A machine-learned model estimated all of the following values to approximate the stated functional; they are not calculations or measurements. Some random noise has been added.

Based on estimated r2SCAN, the dopant segregation energy (positive if the dopant prefers the semiconductor interior to every interface site) for C on the Si sublattice at the interface between amorphous Y0.6B0.4O1.5 and Si(001) (remark: an idealized interface; a learned potential made the glass) is estimated at -1.95 eV.
Next is a single Ni interstitial and the Mo interstitial in adjacent positions in the Si lattice, where estimated HSE06 puts the pair binding energy (energy of the isolated neutral defects minus that of the neutral pair) at about 1.08 eV.
Result for the V_Si defect and a single Fe atom replacing Si on neighbouring sites in 4H-SiC, estimated HSE06 level, pair binding strength (energy by which the neutral pair lies below its separate neutral constituents): about 1.4 eV.
The estimated r2SCAN+rVV10 data give the relaxed work of separation (cost per unit area of detaching the film, with the impurity on the more favourable face) for the TiAl(101)/HfO2(111) (baddeleyite structure) stack with Cl at a dose of 7.2e14 cm^-2 between the layers (remark: this method failed a lab check: a work of adhesion's change between two substrates) as 0.4 J/m2.
Question: For an interface between W and Si(110) containing B at an interstitial site (remark: an idealized interface), what is the dopant segregation energy (best interface site relative to the semiconductor interior, negative if the interface is preferred) in estimated r2SCAN? Answer: about -4.1 eV.
Question: For a single Ru atom replacing In immediately neighbouring the C_i defect in In0.5Ga0.5As, with In and Ga in alternate (001) planes (the real alloy is mostly random), what is the pair dissociation energy (energy needed to split the neutral pair into isolated neutral defects) in estimated HSE06? Answer: 1.9 eV.
Applied to interstitial Zr and the F_Si substitutional defect on neighbouring sites in silicon, estimated HSE06 gives the binding energy (cost of moving the two defects far apart, all species neutral) as 3.2 eV.
The neutral-pair binding energy for the nearest-neighbour pair of vanadium substituting for Zr and the Ti_Zr substitutional defect in ZrO2, according to estimated HSE06, is 0.5 eV.
Property: binding energy (drop in energy from two distant neutral defects to one neutral pair); system: In at a site normally held by Ge next to Al substituting for Ge in Ge; estimated HSE06 value: 0.16 eV.
According to estimated HSE06, the neutral-pair binding energy (positive when the pair is more stable than its separate neutral parts) for Zn substituting for Si adjacent to the Fe_Si substitutional defect in SiGe (F-43m) equals about 0.5 eV.
Within estimated r2SCAN+rVV10, the interfacial work of separation (both surfaces relaxed, impurity retained by the one that binds it more strongly) for an interface holding 4.4 atoms of Al per square nanometre between TiAl(101) and olivine-type BeAl2O4(101) (remark: this method failed a lab check: a work of adhesion's change between two substrates) comes to 1.53 J/m².
If you need the defect-defect binding energy for the first-neighbour pair formed by substitutional Co on the Ge site and an interstitial Hf atom in SiGe, ordered as zinc blende (the real alloy is random) (remark: all defects neutral), estimated HSE06 gives 2.65 eV.
